monolayer SnSe on 1T-TaSe2 was studied in ML-r2SCAN+rVV10, where its unrelaxed work of separation equals 0.39 J/m².